Estimates, from a fitted model

# ML-estimated thermal conductivity [W/(m K)]; ML-estimated linear thermal expansion coefficient [10⁻⁶/K]; ML-estimated average volume per atom [Å³]; ML-estimated θ_D [K]; ML-estimated formation energy [eV per atom]
BeAl₁.₉₈Cr₀.₀₂O₄ = 28.6 7.3 8.17 1000 -3.4
W₂Ti = 54 5.5 16.47 360 -0.02
Ca₁.₀₀₄Mg₀.₈₈₃₈Cu₀.₀₉₈₂Fe₀.₀₁₁Mn₀.₀₀₃C₂O₆ = 5.6 12.2 10.59 570 -2.3
Ca4SmSc3O10 = 1.89 10.1 13.33 540 -3.6
Cu₀.₅₅Tl₀.₂Ag₀.₂InTe₂ = 1.06 9.7 30.9 170 -0.34
Nb₂NiSe₆ = 3.92 13.4 20.8 210 -0.75
FeTm₆S₂ (space group P6̄2m) = 1.39 12.4 22.9 220 -1.0
Sn₀.₈Ge₀.₂Ti₀.₀₁Te = 1.09 17.7 31.0 180 -0.30
Cu₃Al₃Se₇ = 2.66 8.7 21.7 270 -0.77
Sn₂Gd₃ClO₈ = 2.42 8.8 14.36 370 -2.9
SiAsICl₈O₄ = 0.95 27.8 24.2 180 -1.0
Ba₇F₃O₁₂RbSi₃ = 1.29 14.3 16.84 330 -3.4
Sc₂Ge₂O₇ (space group C2/m) = 7.8 3.8 12.27 550 -2.9
ZrRb₂Se₃ (space group C2/m) = 0.94 24.3 33.6 160 -1.5
Tb₂BaO₄ (space group Pnma) = 2.07 10.8 15.90 370 -3.6
K6MgO4 = 1.82 25.1 19.00 330 -1.6